Ta4Cr3 [F-43m] by ML-DFT (r2SCAN) => lateral contraction ratio ν 0.343